Approximate values from a learned model for real and hypothetical materials.

CuSCN (space group P63mc), As on S's site | an ML model of the study of a defect (r2SCAN, against HSE06's band edges) (remark: further charges may be stable) | defect formation energy E_f (EF at midgap, most favorable chemical potentials): 0.9 eV
HfSe2 (space group P-3m1, trigonal), H interstitial, under the most favorable growth conditions for the defect | ML-r2SCAN+rVV10 with HSE06 band edges (remark: further charges may be stable) | E_form (EF at midgap): 1.4 eV